Approximate values: calculated results with some random noise added.

In approximate HSE06+SOC, the conduction band lineup (In0.375Al0.625As0.5625Sb0.4375 measured from AlAs0.25Sb0.75) associated with the junction between AlAs0.25Sb0.75 and In0.375Al0.625As0.5625Sb0.4375, strained to AlAs0.25Sb0.75 (001) is -0.22 eV.
For nitrogen at the oxygen position adjacent to a scandium vacancy defect (NO–VSc) in bixbyite scandium oxide, we find the approximate DFT (r2SCAN) metastable acceptor ionization energy (0/-1) to be 3.07 eV.
If you need the complex binding energy ((Hf_Al–N_O)^-1 from Hf_Al^0 + N_O^-1, energy cost of separating the pair) for Hf on Al's site next to N on O's site in θ-Al2O3 (C2/m), approximate PBE0 gives about 0.76 eV.
Result for a carbon vacancy defect adjacent to an interstitial hydrogen atom (Vac_C–H_i) in 4H-silicon carbide (#186), approximate hybrid DFT (HSE06) level, E_c − ε(+3/+1): about 2.1 eV.
The energy change on moving the impurity from the interior of GaN to the interior of AlN for zinc substituted for aluminum or gallium at the interface between AlN and the GaN(0001) substrate (at a coverage of 2.85 × 10¹⁴ atoms cm⁻²), according to approximate DFT (r2SCAN), is about 0.15 eV.
